Estimates for ideal, clean interfaces

With ML-r2SCAN+rVV10, we obtain for a film of titanium carbide (100) [Fm-3m] on tungsten diboride (10-12) [P6<sub>3</sub>/mmc] an interface separation energy of 2.6 J/m^2.
Calculations on P4/mmm MnAl(001) on Pmc21 ScAlN2(100) [wurtzite (11-20)] with ML-r2SCAN+rVV10 (remark: this method failed a lab check: work of separation) yield an interface separation energy of 2.4 J/m^2.
With ML-r2SCAN+rVV10, we obtain for P-3m1 MgI2(0001) on Fm-3m KH(110) an interface separation energy of 0.1 J/m^2.
Calculations on cobalt aluminide (110) bonded to V-ended trivanadium silicide (001) with ML-r2SCAN+rVV10 (remark: this method has passed no lab check, and failed one on pairs that react) yield a work of interfacial separation per unit area of 3.7 J/m^2.
With ML-r2SCAN+rVV10, we obtain for Fm-3m Pd(100) on I-4 ZnGa2Te4(001) (remark: this method failed a lab check: work of separation) an interface separation energy of 2.1 J/m^2.
With ML-r2SCAN+rVV10, we obtain for a film of Ti<sub>2</sub>GaN (0001) [P6<sub>3</sub>/mmc] on magnesium diboride (10-11) [P6/mmm] an interface separation energy of 4 J/m^2.
With ML-r2SCAN+rVV10, we obtain for a film of Hf<sub>3</sub>Al<sub>3</sub>C<sub>5</sub> (0001) [P6<sub>3</sub>/mmc] on FeNi<sub>3</sub> (111) [Pm-3m] an interface separation energy of 3.7 J/m^2.
With ML-r2SCAN+rVV10, we obtain for a film of TmMg (100) [Pm-3m] on Ta<sub>3</sub>S<sub>2</sub> (010) [Aem2] an interface separation energy of 2.1 J/m^2.
With ML-r2SCAN+rVV10, we obtain for a film of Ti<sub>3</sub>AlN (110) [Pm-3m] on platinum (111) [Fm-3m] an interface separation energy of 5.9 J/m^2.
Calculations on P4/mmm CoPt(101) on I41/amd NbBO4(110) with ML-r2SCAN+rVV10 (remark: this method failed a lab check: work of separation) yield an interface separation energy of 1.4 J/m^2.
With ML-r2SCAN+rVV10, we obtain for beryllium (0001) bonded to graphite-structured carbon (0001) (remark: this method failed its lab check) a work of interfacial separation per unit area of 0.3 J/m^2.
With ML-r2SCAN+rVV10, we obtain for a film of tantalum disilicide (10-10) [P6<sub>4</sub>22] on cadmium metaarsenate (10-10) [P-31m] (remark: this method failed a lab check: work of separation) an interface separation energy of 3.2 J/m^2.
With ML-r2SCAN+rVV10, we obtain for a film of YGe<sub>3</sub> (010) [Cmcm] on pentatitanium trisilicide (10-10) [P6<sub>3</sub>/mcm] an interface separation energy of 3.3 J/m^2.
With ML-r2SCAN+rVV10, we obtain for a film of diiridium phosphide (111) [Fm-3m] on cobalt (10-11) [P6<sub>3</sub>/mmc] an interface separation energy of 3.5 J/m^2.
With ML-r2SCAN+rVV10, we obtain for copper (111) bonded to hafnium carbide (110) (remark: this method has passed no lab check, and failed one on pairs that react) a work of interfacial separation per unit area of 3.6 J/m^2.
Calculations on a film of TiIr<sub>3</sub> (111) [Pm-3m] on ThNi<sub>2</sub> (0001) [P6/mmm] with ML-r2SCAN+rVV10 yield an interface separation energy of 4.5 J/m^2.
With ML-r2SCAN+rVV10, we obtain for a film of Nb<sub>3</sub>B<sub>4</sub> (001) [Immm] on nickel monoboride (010) [Cmcm] an interface separation energy of 4.3 J/m^2.
Calculations on a film of NaHoS<sub>2</sub> (10-14) [R-3m] on Sr<sub>2</sub>ZnN<sub>2</sub> (001) [I4/mmm] with ML-r2SCAN+rVV10 yield an interface separation energy of 1.2 J/m^2.
Calculations on Pnma SrCaSi(001) on I4/mmm Sm2O2Te(102) with ML-r2SCAN+rVV10 yield an interface separation energy of 0.9 J/m^2.
With ML-r2SCAN+rVV10, we obtain for a film of TiRu (100) [Pm-3m] on cadmium sulfide (100) [F-43m] (remark: this method failed a lab check: work of separation) an interface separation energy of 2.7 J/m^2.
Calculations on a film of vanadium nitride (100) [Fm-3m] on TiPtSn (100) [F-43m] with ML-r2SCAN+rVV10 (remark: this method failed a lab check: work of separation) yield an interface separation energy of 1.4 J/m^2.
With ML-r2SCAN+rVV10, we obtain for a film of YZn (100) [Pm-3m] on Zr<sub>5</sub>Te<sub>6</sub> (11-20) [P-3m1] an interface separation energy of 2.1 J/m^2.
With ML-r2SCAN+rVV10, we obtain for a film of dititanium nitride (110) [P4<sub>2</sub>/mnm] on zirconium diboride (0001) [P6/mmm] an interface separation energy of 6.2 J/m^2.
With ML-r2SCAN+rVV10, we obtain for a film of YAg (110) [Pm-3m] on magnesium hydride (100) [P4<sub>2</sub>/mnm] (remark: this method failed a lab check: work of separation) an interface separation energy of 1.3 J/m^2.
With ML-r2SCAN+rVV10, we obtain for I4/mmm In(001) on Pnma PtSi(100) an interface separation energy of 2.1 J/m^2.
Calculations on a film of Sc<sub>5</sub>Ge<sub>3</sub> (10-10) [P6<sub>3</sub>/mcm] on titanium (10-11) [P6<sub>3</sub>/mmc] with ML-r2SCAN+rVV10 yield an interface separation energy of 3.5 J/m^2.
Calculations on a film of platinum (100) [Fm-3m] on nickel(II) sulfide (11-20) [R3m] with ML-r2SCAN+rVV10 yield an interface separation energy of 2.5 J/m^2.
With ML-r2SCAN+rVV10, we obtain for P63/mmc Hf2S(10-10) on R-3 CrI3(0001) (remark: this method failed a lab check: work of separation) an interface separation energy of 0.7 J/m^2.
Calculations on a film of silver (111) [Fm-3m] on YMg (110) [Pm-3m] with ML-r2SCAN+rVV10 yield an interface separation energy of 2.2 J/m^2.
Calculations on Pm-3m ZrRh3(100) on P63/mmc RhTe(10-11) with ML-r2SCAN+rVV10 yield an interface separation energy of 3.1 J/m^2.
Calculations on P4/mmm CoPt(001) on Fm-3m YH2(111) with ML-r2SCAN+rVV10 yield an interface separation energy of 2.9 J/m^2.
Calculations on Cc Cu2SiSe3(010) on P-4m2 AlGaAs2(112) [zincblende (110)] with ML-r2SCAN+rVV10 yield an interface separation energy of 1.5 J/m^2.